ML estimates for known or invented materials (not simulated directly):

According to ML-DFT-r2SCAN, the rhombohedral PbTm2Te(0001) surface (space group R-3m) has a work function Φ of 4.5 eV.
At the ML-r2SCAN+rVV10 level, C12H13CdNO6S2 (space group P21) (remark: without LO-TO splitting) shows a highest Γ-point phonon frequency of 3451 cm-1.
At the ML-r2SCAN+U+rVV10 level, rhombohedral UCs3F6 (space group R3m) shows a me* of 0.5 m₀.
According to ML-r2SCAN+rVV10 with HSE06 band edges, Ba2ZrO4(001)/KPrO2(10-14), lattice match 2 (remark: 4f levels left out) has a valence band offset of Ba2ZrO4 with respect to KPrO2 of -0.1 eV.
At the ML-DFT-r2SCAN level, orthorhombic Ga9Cu2Y3 (space group Imm2) shows a predicted electronic band gap of 0.0 eV.
At the ML-DFT-r2SCAN level, orthorhombic AlCuOS (space group Pnnm) shows a me* of 0.4 m₀.
According to ML-r2SCAN on a learned potential's paths, V_La migration in trigonal lanthanum oxide (La2O3) (space group P-3m1) (ion charge: 3, path: the easiest) has a migration energy ΔEm of 2.2 eV.
At the ML-HSE06 with spin–orbit coupling level, In0.1875Al0.8125As/GaAs on Ge(110) (remark: this method failed a lab check) shows a valence band offset of In0.1875Al0.8125As with respect to GaAs of -0.4 eV.